crystal	space group	system	method	remark	result
LuTaO4	P2/c	-	ML-HSE06	-	predicted E_gap 5.78 eV
Sr3PbS4	P4_2/n, no. 86	Sr vacancy (V_Sr) diffusion, ion charge: 2, path: the easiest	ML-HSE06 on a learned potential's paths	-	diffusion energy barrier 1.52 eV
K2NpBr6	P21/c	-	ML-r²SCAN+U	-	incompressibility 11.5 GPa
SrF2(110) [Fm-3m]/Rb2HgO2(001) [I4/mmm] heterojunction, lattice match 2	-	-	ML-r²SCAN+rVV10 with HSE06 band edges	-	valence band offset ΔE_v (positive if lower in Rb2HgO2) -3.71 eV
amorphous W40N60 (ρ = 2.488 g/cm³)	-	-	ML-r²SCAN+rVV10	a learned potential made the glass	tensile modulus 231 GPa
ilmenite-structured MgTiO3(0001)–CuPd(110) interface	-	-	ML-r²SCAN+rVV10 with HSE06 band edges	-	n-type barrier height 2.39 eV
AlSb/CdSe0.9375Te0.0625 heterostructure grown on GaSb(001)	-	-	ML-HSE06+SOC	this method failed a lab check	conduction band offset ΔE_c (positive if lower in AlSb) -1.26 eV
largely disordered La on amorphous ZrO2	-	-	ML-r2SCAN	a learned potential made the glass	unrelaxed work of separation 4.24 J m⁻²
YVO4	Cmcm	interstitial H	ML-r²SCAN with HSE06 band edges	further charges may be stable	(+1/0) charge transition level above the VBM 3.51 eV
MgCdAsH	R-3m, no. 166	-	ML-r2SCAN	-	valence-band hole effective mass 0.52 m₀
NbNiGe	Pnma, no. 62	(101)-oriented surface	ML-r2SCAN	-	r²SCAN adsorption energy of N -1.67 eV
Mg2ZrS4	P4_122, no. 91	-	ML-r2SCAN	-	static k value 14.8